According to ML-DFT (r2SCAN), InW4O12 (Im-3m, cubic) has a predicted band gap of 0.00 eV. According to ML-r2SCAN+rVV10 with HSE06 band edges, a Ce substitutional on In in Ag2In2Se3S (C2, monoclinic) (remark: further charges may be stable) has a transition level above valence band (+1/0) of 0.58 eV. According to ML-DFT (r2SCAN), SrSn2Br6 (C2/m, monoclinic) has a hole mass of 1.41 m_e. At the ML-r2SCAN+rVV10 with HSE06 band edges level, a lead(110) contact to ML MoSSe (Se side down) (remark: this method failed a lab check) shows an electron barrier of 0.55 eV.